Estimated by a model fitted to DFT

| formula | theory | remark | result |
|---|---|---|---|
| CsCl-type NdCd(110)/orthorhombic Cu3Sn(100) interface | ML-predicted r2SCAN+rVV10 | - | work of separation per unit area 2.1 J/m² |
| cubic YMg(110)/rhombohedral Al2O3(11-23) interface | ML-predicted r2SCAN+rVV10 | this method failed a lab check: work of separation | work of separation per unit area 1.94 J/m² |
| P63/mmc La(0001) on R-3m CsICl2(01-12) | ML-predicted r2SCAN+rVV10 | this method failed a lab check: work of separation | work of separation per unit area 2.63 J/m² |
| Pm-3m NdCd(110) on Pm-3m YbHg(110) | ML-predicted r2SCAN+rVV10 | - | work of separation per unit area 2.04 J/m² |
| tetragonal Mo5Si3(101)/hexagonal AlN(11-20) interface | ML-predicted r2SCAN+rVV10 | this method failed a lab check: work of separation | work of separation per unit area 2.69 J/m² |
| pyrochlore Bi2Ru2O7(111)/rhombohedral RbLaS2(0001) interface | ML-predicted r2SCAN+rVV10 | this method failed a lab check: work of separation | work of separation per unit area 0.36 J/m² |
| cubic Mo3Ge(110)/trigonal GeO2(01-11) interface | ML-predicted r2SCAN+rVV10 | this method failed a lab check: work of separation | work of separation per unit area 3.08 J/m² |
| P-4m2 AlGaAs2(100) [zincblende (110)] on P63mc PbI2(0001) [4H polytype] | ML-predicted r2SCAN+rVV10 | - | work of separation per unit area 0.19 J/m² |
| hexagonal Zr3Al3C5(0001)/monoclinic TaAs2(20-1) interface | ML-predicted r2SCAN+rVV10 | - | work of separation per unit area 2.39 J/m² |
| hexagonal Ti5Si3(10-10)/CaCu5-type YCo5(10-10) interface | ML-predicted r2SCAN+rVV10 | - | work of separation per unit area 4.91 J/m² |
| tetragonal TiAl(110)/cubic TiRu(100) interface | ML-predicted r2SCAN+rVV10 | - | work of separation per unit area 4.93 J/m² |
| Fm-3m VN(100) on Pm-3m PrB6(111) | ML-predicted r2SCAN+rVV10 | - | work of separation per unit area 1.37 J/m² |
| antifluorite Na2Te(110)/cubic RbI(100) interface | ML-predicted r2SCAN+rVV10 | - | work of separation per unit area 0.22 J/m² |
| cubic ScB12(110)/rhombohedral LaAlO3(11-20) interface | ML-predicted r2SCAN+rVV10 | this method failed a lab check: work of separation | work of separation per unit area 2.5 J/m² |
| P63/mmc Tm(0001) on Pnma ZrGe(001) | ML-predicted r2SCAN+rVV10 | - | work of separation per unit area 2.79 J/m² |
| SrMoO4(112) with a Cu(001) overlayer | ML-predicted r2SCAN+rVV10 | this method failed a lab check: a work of adhesion's change between two substrates | interface separation energy 0.83 J/m² |